Surrogate-model predictions

Within ML-predicted r²SCAN+rVV10, Ti$_{2}$InN(0001) with a TbZn(110) overlayer is found to have a W$_{sep}$ of 3.2 J m-2.

bcc W(110) with a V$_{2}$AlC(10$\bar{1}$0) overlayer was studied in ML-predicted r²SCAN+rVV10, where its W$_{sep}$ equals 3.1 J m-2.

Within ML-predicted r²SCAN+rVV10, BeSe(100) with a K$_{2}$S(110) overlayer is found to have a W$_{sep}$ of 1.2 J m-2.

Sn(100) bonded to rock salt-structured TiC(110) was studied in ML-predicted r²SCAN+rVV10 (remark: this method has passed no lab check, and failed one on pairs that react), where its W$_{sep}$ equals 2.5 J m-2.